* Cr5B2As [I4/mcm]: ML-r2SCAN meta-GGA electrical resistivity at 300 K 81 μΩ-cm
* Mg2TiZnCu2PdRu [I4/mmm, no. 139]: ML-r2SCAN meta-GGA shear elastic modulus 55 GPa